# Surrogate-model predictions for materials that may not exist (not calculations)

compound, symmetry, case, theory, result
Pd3Pt3SnSi2(10-10), P-6, -, ML-RPBE, adsorption energy of COOH by RPBE -0.5 eV
La3TiN4(100), Pm-3m, -, an ML model of the study of adsorption in HSE06+D4 (starting from r2SCAN's structures), adsorption energy of S by HSE06+D4 -2.5 eV
ReBr3(11-23), R-3m, -, an ML model of the study of adsorption in HSE06+D4 (starting from r2SCAN+rVV10's structures), adsorption energy of CO by HSE06+D4 -0.4 eV
Ti2CuAl(215), P4/mmm, -, ML-RPBE, adsorption energy of Cl by RPBE -2.2 eV
Lu4N3(110), I-43m, -, ML-r2SCAN meta-GGA, adsorption energy of CO by r2SCAN -3.1 eV
Zn15PdSe15(010), Pmn21, -, ML-RPBE, adsorption energy of CO by RPBE -0.5 eV
LaHfTiAs, I-42m, (114) surface, ML-RPBE, adsorption energy of N by RPBE -2.8 eV
Ti4InPN2(10-10), P-6m2, -, an ML model of the study of adsorption in HSE06+D4 (starting from r2SCAN's structures), adsorption energy of H by HSE06+D4 -0.6 eV
Li3Cu3Pb(02-21), R3m, -, an ML model of the study of adsorption in HSE06+D4 (starting from r2SCAN+rVV10's structures), adsorption energy of H by HSE06+D4 -0.5 eV
SrCo2As2(001), I4/mmm, -, ML-r2SCAN meta-GGA, adsorption energy of F by r2SCAN -2.4 eV
CsY3Zr5N9(21-30), P63mc, -, an ML model of the study of adsorption in HSE06 (starting from r2SCAN+rVV10's structures), adsorption energy of H by HSE06 -0.9 eV
Ti25Se16(20-1), Pm, -, an ML model of the study of adsorption in HSE06 (starting from r2SCAN's structures), adsorption energy of S by HSE06 -3.3 eV
Ni4Ir3O10(100), P21/c, -, an ML model of the study of adsorption in HSE06 (starting from r2SCAN+rVV10's structures), adsorption energy of O by HSE06 2.3 eV
CaGa2Se4(011), Cccm, -, ML-RPBE, adsorption energy of O by RPBE 1.5 eV
CuPd5Si, P4/mmm, (112) surface, ML-RPBE, adsorption energy of CO by RPBE -1.5 eV
Zn2CdHgSe4(010), Pc, -, "ML-BEEF-vdW, on RPBE's structures", adsorption energy of Cl by BEEF-vdW 0.4 eV
YPd2Cd(110), Fm-3m, -, an ML model of the study of adsorption in HSE06 (starting from r2SCAN's structures), adsorption energy of CO by HSE06 -1.2 eV
Ca4IrBi, C2/c, (001) surface, ML-r2SCAN meta-GGA, adsorption energy of Cl by r2SCAN -3.0 eV
Hf2Zr7Rh2(111), C2/m, -, an ML model of the study of adsorption in HSE06 (starting from r2SCAN+rVV10's structures), adsorption energy of S by HSE06 -3.9 eV
Cu2BeSiTe4(100), I-4, -, an ML model of the study of adsorption in HSE06 (starting from r2SCAN+rVV10's structures), adsorption energy of O by HSE06 -1.0 eV
Co5Hf5Ge6(100), Amm2, -, ML-RPBE, adsorption energy of CO by RPBE -1.9 eV
CaMnSi2(150), Cmcm, -, ML-r2SCAN meta-GGA, adsorption energy of N by r2SCAN -0.9 eV
Mo3MgSi5(010), Fmm2, -, ML-RPBE, adsorption energy of C by RPBE 1.9 eV
TiMnB3(131), Cmcm, -, ML-RPBE, adsorption energy of H by RPBE -0.6 eV